A fitted model's guesses for real and hypothetical materials (not simulated directly):

ML-r2SCAN gives the neutral N vacancy in hexagonal LaB₇C₃N₄ (No. 176) (under nitrogen-rich conditions) a formation energy E_f of 6.5 eV. ML-r2SCAN predicts that the neutral Zn vacancy in tetragonal Zn₃BN₃ (No. 123) (under zinc-rich conditions) has a formation energy E_f of 1.0 eV.